Properties predicted by machine learning for materials that may not exist:

Formula & Symmetry & Functional & Zero-point vibrational energy [meV atom⁻¹] \\
\hline
tetragonal Cu$_2$InMg$_2$O$_{14}$Pt$_5$ & I4mm & ML-r²SCAN+U & 68.9 \\
orthorhombic AgBiLa$_2$S$_5$ & Pnma & ML-r2SCAN meta-GGA & 28.6 \\
RbNaHfO3 & C2/c & ML-r2SCAN meta-GGA & 52.1 \\
Cs2Li(NH2)3 & P42/m & ML-r2SCAN meta-GGA & 165 \\
monoclinic C$_2$F$_3$N$_4$NaPr$_2$ & C2/c & ML-r2SCAN meta-GGA & 82 \\
tetragonal Ag$_2$MnSnTe$_4$ & I$\bar{4}$2m & ML-r²SCAN+rVV10 & 19.9 \\
trigonal bismuth telluroiodide & P3m1 & ML-r²SCAN+rVV10 & 14.7 \\
La2V2O7 & Fd-3m & ML-r²SCAN+U & 57.2 \\
cubic ordered AlSb$_{0.75}$As$_{0.25}$ & P$\bar{4}$3m & ML-r²SCAN+rVV10 & 39.0 \\
cubic copper(I) sulfide & P$\bar{4}$3m & ML-r2SCAN meta-GGA & 31.1 \\
TiPd5Au2 & P4/mmm & ML-r2SCAN meta-GGA & 24.6 \\
orthorhombic Ga$_3$Ir & Pnma & ML-r2SCAN meta-GGA & 27.1 \\